Estimates, from a fitted model

Mn0.98Fe0.01Sn0.9215Ir0.0485Sc0.04B2O6 has an ML-estimated refractive index n that is 1.89.